Estimates for ideal, clean interfaces

## Pbcn FeAl3Si2(100) on Fm-3m Pd(100)
ML-r2SCAN+rVV10 results
work of separation: 4.53 J/m²